Estimates for ideal, clean interfaces

| crystal | theory | remark | result |
|---|---|---|---|
| hexagonal NdGa2(0001)/orthorhombic Ag2GeS3(100) | ML-r2SCAN+rVV10 | this method failed a lab check: work of separation | interface separation energy 2.6 J/m2 |
| monoclinic hafnium oxide (10-1)/rhombohedral thorium(IV) nitride (0001) | ML-r2SCAN+rVV10 | - | interface separation energy 2 J/m2 |
| tetragonal molybdenum monoboride (001)/trigonal beryllium fluoride (10-11) | ML-r2SCAN+rVV10 | this method failed a lab check: work of separation | interface separation energy 0.7 J/m2 |
| titanium dioxide (101) [I4_1/amd]/orthorhombic magnesium germanium nitride (100) | ML-r2SCAN+rVV10 | - | interface separation energy 1.9 J/m2 |
| titanium disilicide (010) [Fddd]/trigonal magnesium antimonide (10-11) | ML-r2SCAN+rVV10 | this method failed a lab check: work of separation | interface separation energy 1.2 J/m2 |
| baddeleyite-structured hafnium oxide (111)/nickel(001) interface | ML-r2SCAN+rVV10 | this method failed a lab check: a work of adhesion's change between two substrates | work of interfacial separation per unit area 1.7 J/m2 |
| orthorhombic palladium tetrafluoride (010)/monoclinic alumina(100) | ML-r2SCAN+rVV10 | - | interface separation energy 0.6 J/m2 |
| Ce(001) on TaN(11−20) (ε-TaN structure) | ML-r2SCAN+rVV10 | this method has passed no lab check, and failed one on pairs that react | work of interfacial separation per unit area 3 J/m2 |
| P42/mnm IrO2(100) on Fd-3m LaPt2(110) | ML-r2SCAN+rVV10 | - | interface separation energy 3.8 J/m2 |
| rhombohedral bismuth(01-12)/trigonal Ag2BaS2(0001) | ML-r2SCAN+rVV10 | this method failed a lab check: work of separation | interface separation energy 0.6 J/m2 |
| α-Ti3SiC2(0001)/cubic boron phosphide (100) | ML-r2SCAN+rVV10 | this method failed a lab check: work of separation | interface separation energy 4.3 J/m2 |
| CsCl-type YAg(110)/β-Ta2N(10-10) | ML-r2SCAN+rVV10 | - | interface separation energy 2.9 J/m2 |
| rhombohedral KErS2(10-14)/cubic magnesium germanide (111) | ML-r2SCAN+rVV10 | - | interface separation energy 0.8 J/m2 |
| orthorhombic YGe(111)/rhombohedral LiPb(10-11) | ML-r2SCAN+rVV10 | - | interface separation energy 1.2 J/m2 |
| lanthanum gallate (120)/osmium(0001) interface | ML-r2SCAN+rVV10 | this method failed a lab check: a work of adhesion's change between two substrates | work of interfacial separation per unit area 1.5 J/m2 |
| MgCu2-type YPt2(111)/trigonal CaZn2As2(0001) | ML-r2SCAN+rVV10 | this method failed a lab check: work of separation | interface separation energy 1.9 J/m2 |
| orthorhombic YGe(001)/cubic lanthanum monoselenide (100) | ML-r2SCAN+rVV10 | - | interface separation energy 1.1 J/m2 |
| tetragonal Hf5Te4(110)/rhombohedral neodymium aluminate (01-12) | ML-r2SCAN+rVV10 | this method failed a lab check: work of separation | interface separation energy 1.1 J/m2 |
| trigonal tin diselenide (0001)/cubic gallium phosphide (110) | ML-r2SCAN+rVV10 | - | interface separation energy 0.2 J/m2 |
| cubic Laves phase YRh2(110)/tetragonal Ti5Te4(100) | ML-r2SCAN+rVV10 | - | interface separation energy 1.8 J/m2 |
| Rh(001) on W2C(101) (ζ-Fe2N structure) | ML-r2SCAN+rVV10 | this method has passed no lab check, and failed one on pairs that react | work of interfacial separation per unit area 5.1 J/m2 |
| P63/mmc Os(10-11) on P4/mbm Hf3Ge2(110) | ML-r2SCAN+rVV10 | - | interface separation energy 5.7 J/m2 |
| P4/mmm CuAu(001) on P42/mnm MgSb2O6(001) | ML-r2SCAN+rVV10 | this method failed a lab check: work of separation | interface separation energy 2.6 J/m2 |
| cubic boron phosphide (110)/orthorhombic calcium orthostannate (010) | ML-r2SCAN+rVV10 | - | interface separation energy 2.1 J/m2 |
| tetragonal silver indium sulfide (101)/tetragonal barium titanate (110) | ML-r2SCAN+rVV10 | - | interface separation energy 0.7 J/m2 |
| Fm-3m Rh(100) on P6/mmm CoSn(20-21) | ML-r2SCAN+rVV10 | - | interface separation energy 3.9 J/m2 |
| P6322 Ni3N(0001) on P63/mmc SrAgP(0001) | ML-r2SCAN+rVV10 | this method failed a lab check: work of separation | interface separation energy 2.5 J/m2 |
| P63/mmc Ta3AlC2(0001) on P21/c LaVO4(010) | ML-r2SCAN+rVV10 | this method failed a lab check: work of separation | interface separation energy 2 J/m2 |
| cobalt monosilicide (110)/tantalum(110) interface | ML-r2SCAN+rVV10 | this method has passed no lab check, and failed one on pairs that react | work of interfacial separation per unit area 4.2 J/m2 |
| tetragonal TaMoN(001)/Cu3Au-type HfIr3(111) | ML-r2SCAN+rVV10 | - | interface separation energy 2.9 J/m2 |
| delafossite PtCoO2(11-20)/body-centered cubic radium(110) | ML-r2SCAN+rVV10 | - | interface separation energy 2.5 J/m2 |
| orthorhombic platinum digermanide (110)/body-centered cubic sodium(110) | ML-r2SCAN+rVV10 | - | interface separation energy 1.2 J/m2 |